Machine-learning estimates, not calculations

ML-predicted DFT (r2SCAN) gives C_i migration in θ-Al2O3 (No. 12) (+4 charge state) a migration barrier of 1.68 eV.
estimated DFT (r2SCAN) gives Sb_i migration in zircon-type HfSiO4 (No. 141) (+5 charge state) a migration barrier of 1.9 eV.
ML-predicted hybrid DFT (HSE06) predicts that vacancy-mediated chlorine diffusion on the nitrogen sublattice in hexagonal BN (No. 194) (+3 charge state) has a migration barrier of 5.66 eV.
surrogate DFT (r2SCAN) gives N migration by the interstitial mechanism in CdTe (F-43m) (zinc-blende, charge +1) a migration barrier of 0.86 eV.